Machine-learning estimates, not calculations

At the ML-estimated r²SCAN+rVV10 level, R-3m Ti8C5(01-12) on Fddd Sc2S3(001) (remark: this method failed a lab check: work of separation) shows a work of separation (WoS) of 1.4 J/m2.
At the ML-estimated r²SCAN+rVV10 level, an YSi (001)/BaMoO4 (101) stack (remark: this method failed a lab check: work of separation) shows a work of separation (WoS) of 1.12 J/m2.